monoclinic BaRuIrGeAs in P21/m; ML-r²SCAN; shear modulus 45 GPa
hexagonal HfY2C3 in P63/mcm; ML-r²SCAN; shear modulus 93 GPa